# A fitted model's guesses for known or invented materials (not first-principles results)

Formula & Space group & Theory & Birefringence at long wavelengths \\
\hline
Cr₂Na₄O₇ & P-1 & ML-r2SCAN+U shifted to the HSE06 gap & 0.107 \\